We used a machine-learned model to estimate what the named method would give for every value below; these are not calculations or measurements. Some random noise has been added.

Evaluating the relaxed work of separation (impurity left on the energetically preferred surface) for Hf-terminated aluminium diboride-structured HfB₂(0001) coated with Pb(111), with Si impurities at 6.5e14 cm⁻² at the boundary (remark: this method has passed no lab check, and failed one on pairs that react) with ML-r2SCAN+rVV10 gives 1.6 J m-2.
Method: ML-r2SCAN; property: relaxed separation work (lower of the values for leaving the impurity on the film or on the substrate); structure: Bi(0001) bonded to TiSi₂(010) (C49 type) with 1.3e15 S atoms per square centimetre in between (remark: not checked against measurements); value: 0.0 J m-2.
At the ML-r2SCAN+rVV10 level, the relaxed work of adhesion for the Au(001)/ζ-Fe2N-structured W₂C(101) boundary decorated with 12.9 Cl atoms per square nanometre (remark: this method has passed no lab check, and failed one on pairs that react) is about 0.75 J m-2.
With ML-r2SCAN+rVV10, the relaxed adhesion energy (work per area to split the interface, minimized over which surface keeps the impurity) for the Sn(100)/lithium niobate-structured LiTaO₃(10-10) stack with B at a dose of 7.8e14 cm^-2 between the layers (remark: this method failed a lab check: a work of adhesion's change between two substrates) is 0.6 J m-2.
We report the ML-r2SCAN+rVV10 work of adhesion (energy per area to part the interface into relaxed surfaces, leaving the impurity where the energy is lower) for the Au(111)/Ti-terminated aluminium diboride-structured TiB₂(0001) stack with Mg at 7.2 atoms per nm² between the layers (remark: this method has passed no lab check, and failed one on pairs that react) as 3.37 J m-2.
Estimated relaxed work of adhesion for Zr(0001) on rhombohedral trifluoride-structured AlF₃(11-20) with Mg at a dose of 7.7e14 cm^-2 between them (remark: this method failed a lab check: a work of adhesion's change between two substrates) (ML-r2SCAN+rVV10): 0.91 J m-2.
For the relaxed interfacial work of separation of Ta(110) deposited over 5.3 S atoms per square nanometre on Mn5Si3-structured Ti₅Si₃(10-10) (remark: not checked against measurements), ML-r2SCAN yields 2.10 J m-2.
With ML-r2SCAN, the relaxed work of separation for the Ni(111)/rock salt-structured VN(110) interface with 8.4 C atoms per square nanometre (remark: not checked against measurements) is about 3.5 J m-2.
For a system consisting of the Ir(111)/β-YF3-structured YF₃(111) interface with O at an areal density of 9.2 nm^-2 (remark: this method failed a lab check: a work of adhesion's change between two substrates), the ML-r2SCAN+rVV10 impurity-modified work of separation is 0.2 J m-2.
The ML-r2SCAN+rVV10 number for the work of separation of Sn(100)/Fe2P-structured Pd₂Si(11-21) with 5.6 atoms/nm² of C between film and substrate (remark: this method has passed no lab check, and failed one on pairs that react) is 1.80 J m-2.
The short answer is that the ML-r2SCAN relaxed work of separation (impurity left on the energetically preferred surface) for the Sb(0001)/S-terminated 211 MAX-structured Ti₂SC(0001) stack with H at 1.43 monolayer coverage between the layers (remark: not checked against measurements) is about 0.0 J m-2.
Result for the Fe(110)/Al-terminated γ-LiAlO2-structured LiAlO₂(101) stack with an amount of H equivalent to 0.29 ML between the layers (remark: not checked against measurements), ML-r2SCAN level, work of separation after relaxation: about 1.5 J m-2.
As for the interface between Cr(110) and TiO₂(100) (rutile type) containing 2.5 atoms of Cr per square nanometre (remark: this method failed a lab check: a work of adhesion's change between two substrates), the interfacial work of separation (both surfaces relaxed, impurity retained by the one that binds it more strongly) with ML-r2SCAN+rVV10 comes out at 1.54 J m-2.
In this work, the relaxed separation work (lower of the values for leaving the impurity on the film or on the substrate) for Al₂O₃(11-20) (corundum type) covered first with Al at 12.6 atoms per nm² and then with Ni(001) (remark: this method failed a lab check: a work of adhesion's change between two substrates) at the ML-r2SCAN+rVV10 level is 2.1 J m-2.
Note on Sn(100) on rhenium diboride-structured ReB₂(11-20) with 12.5 Cl atoms per square nanometre trapped beneath the film (remark: not checked against measurements): film-substrate work of separation (including relaxation, with the impurity remaining on the surface where it is more stable) with ML-r2SCAN is about 0.6 J m-2.
